Machine-learning estimates, not calculations

## zinc(II) oxide (ZnO), La_Zn-Hf_Zn complex
ML-predicted HSE06 results
remark: shallow levels aren't counted
(3+/2+) triple donor level above the valence band: 2.31 eV

## rutile stannic oxide in P42/mnm, P_O-Li_Sn complex
surrogate HSE06 results
remark: shallow levels aren't counted
(2+/+) double donor level above the valence band: 2.1 eV

## zinc-blende ZnSe in F-43m, Ga on Zn's site next to Se on Zn's site
ML-predicted HSE06 results
remark: shallow levels aren't counted
(2+/+) double donor level above the valence band: 0.15 eV

## alpha-quartz silicon dioxide, Zn_Si-Ga_Si complex
ML-estimated HSE06 results
remark: shallow levels aren't counted
(-/2-) double acceptor level above the valence band: 2.88 eV

## gallium(III) nitride (GaN), Te_N-Cd_Ga complex
estimated HSE06 results
remark: shallow levels aren't counted
(+/0) donor level above the valence band: 0.95 eV

## A-lanthanum(III) oxide, O_i-C_O complex
ML-estimated HSE06 results
remark: shallow levels aren't counted
(2-/4-) transition level above the valence band: 4.02 eV

## elemental silicon (Si), Mn_i-C_Si complex
ML-estimated HSE06 results
remark: shallow levels aren't counted
(2+/+) double donor level above the valence band: 0.25 eV

## aluminium nitride (AlN), P_N-Cd_Al complex
ML-predicted HSE06 results
remark: shallow levels aren't counted
(0/-) acceptor level above the valence band: 1.99 eV

## m-zirconium oxide, V_Zr-Se_O complex
ML-predicted HSE06 results
remark: shallow levels aren't counted
(0/2-) transition level above the valence band: 2.3 eV

## 2H-molybdenum(IV) sulfide in P63/mmc, Zn_Mo-Se_S complex
estimated HSE06 results
remark: shallow levels aren't counted
(2-/3-) triple acceptor level above the valence band: 1.15 eV

## cubic diamond (carbon), Be_i-O_C complex
estimated HSE06 results
remark: shallow levels aren't counted
(0/-) acceptor level above the valence band: 3.63 eV

## monoclinic hafnium dioxide in P21/c, W_Hf-B_Hf complex
surrogate HSE06 results
remark: shallow levels aren't counted
(0/-) acceptor level above the valence band: 3.89 eV